Estimates, from a fitted model

ML-estimated Poisson's ratio:
HoAsS = 0.23
Zr0.9Hf0.1B2 = 0.13
NaPb2O15 (Pnma) = 0.30
MnFe6Rh6 = 0.32
EuNb2O6 (Pmmm) = 0.29
V2CS = 0.25
KCrHgSe3 = 0.28
CrMo2 = 0.30
Li0.95Sc0.05 = 0.35
CaGa1.7Si0.3Ni = 0.26
Cu2Ge2Yb = 0.30
TcCl6 = 0.27
Hf0.97Zr0.03C0.967 = 0.17
CdGe0.6Si0.4As2 = 0.30
Li6Cd7B6S19 = 0.32
Zn2CoSeO6 = 0.33